Estimates from a network trained on simulations.

Bi(0001) on SiO2(001) (α-cristobalite structure) was studied in ML-r2SCAN+rVV10 (remark: this method failed a lab check), where its work of separation W_sep equals 0.75 J/m².
Within ML-r2SCAN+rVV10, RuAl(110) on Al-ended Ti2AlN(0001) (211 MAX structure) (remark: this method failed a lab check) is found to have a work of separation W_sep of 4.11 J/m².
Tl (0001) bonded to ScB2 (10−11) (aluminium diboride structure) was studied in ML-r2SCAN+rVV10 (remark: this method failed a lab check), where its work of separation W_sep equals 1.40 J/m².
Sn(100) on SnO2(110) (rutile structure) was studied in ML-r2SCAN+rVV10 (remark: this method failed a lab check), where its work of separation W_sep equals 1.21 J/m².
Os (0001) bonded to TaN (10−10) (tungsten carbide structure) was studied in ML-r2SCAN+rVV10 (remark: this method failed a lab check), where its work of separation W_sep equals 2.98 J/m².
Within ML-r2SCAN+rVV10, Zr (0001) bonded to Ta-terminated Ta2N (10−11) (ε-Fe2N structure) (remark: this method failed a lab check) is found to have a work of separation W_sep of 4.32 J/m².
V (110) bonded to TiSi2 (111) (C49 structure) was studied in ML-r2SCAN+rVV10 (remark: this method failed a lab check), where its work of separation W_sep equals 4.35 J/m².
Within ML-r2SCAN+rVV10, TiN (001) bonded to Al2SiO5 (001) (andalusite structure) (remark: this method failed a lab check) is found to have a work of separation W_sep of 1.13 J/m².
Sb (0001) bonded to NiSi (111) (MnP structure) was studied in ML-r2SCAN+rVV10 (remark: this method failed a lab check), where its work of separation W_sep equals 1.10 J/m².
Within ML-r2SCAN+rVV10, Al (001) bonded to YF3 (010) (β-YF3 structure) (remark: this method failed a lab check) is found to have a work of separation W_sep of 0.23 J/m².
Within ML-r2SCAN+rVV10, Cu (001) bonded to B2O3 (01−11) (trigonal boria structure) (remark: this method failed a lab check) is found to have a work of separation W_sep of 0.39 J/m².
Within ML-r2SCAN+rVV10, Li (110) bonded to BaO (001) (rock salt structure) (remark: this method failed a lab check) is found to have a work of separation W_sep of 0.70 J/m².